Formula & Symmetry & System & Theory & WF [eV] \\
\hline
rhombohedral MgAu6Ru7 & R-3, #148 & (10-11) surface plane & ML-r2SCAN meta-GGA & 4.78 \\